formula & symmetry & theory & result \\
\hline
Ca3Mg3ZnAu2 & P-62m & ML-DFT-r2SCAN & density of states at the Fermi energy 0.57 per eV per atom \\
orthorhombic AlCe₂Ru₂ & Cmce & ML-DFT-r2SCAN & spin polarization of the current -26 % \\